Formula & Space group & Case & Method & Thermal diffusivity of the lattice [mm²/s] \\
\hline
MgSiO₃ (magnesium metasilicate) & P1̄, #2 & for T = 300 K & ML-r2SCAN+U & 3.19 \\
MnV2O6 & Pbcn & at 300 K & ML-r2SCAN+U & 1.95 \\
BaGeS₂ & Pmc2₁, #26 & for T = 300 K & ML-DFT-r2SCAN & 1.51 \\
Na4KLiGa2F12 & R-3m & at 300 K & ML-DFT-r2SCAN & 0.45 \\
ZnMn₂Cl₆ & P4₂/mnm, #136 & for T = 300 K & ML-r2SCAN+U & 1.24 \\
HfZrPd₂Sb₂ & R3m, #160 & for T = 300 K & ML-DFT-r2SCAN & 4.5 \\
Ba₄Zr₄O₁₁ & Pm, #6 & for T = 300 K & ML-DFT-r2SCAN & 1.36 \\
HgF₂ (mercury difluoride) & Pbcn, #60 & for T = 300 K & ML-DFT-r2SCAN & 0.64 \\